Estimated by a model fitted to DFT

estimated HSE06 predicts that Ge on Zr's site next to Zr on O's site in monoclinic ZrO2 (remark: shallow levels aren't counted) has a transition level below conduction band (+6/+4) of 3.47 eV. surrogate HSE06 predicts that O on N's site next to interstitial vanadium (V, which isn't a vacancy) in β-Si3N4 in P63/m (remark: shallow levels aren't counted) has an E_CBM - E(2+/1+) of 3.56 eV. ML-HSE06 gives the Cr_i-F_i pair in HfO2 in Pca21 (remark: shallow levels aren't counted) a -1/-2 transition level relative to the CBM (downward) of 0.98 eV. estimated HSE06 predicts that the O_N-Li_i pair in wurtzite GaN (remark: shallow levels aren't counted) has a transition level below conduction band (+2/0) of 0.11 eV. surrogate HSE06 predicts that a nearest-neighbor pair of interstitial F and La on the Al site in α-Al2O3 (remark: shallow levels aren't counted) has a distance of the +1/0 level below the conduction band of 6.97 eV.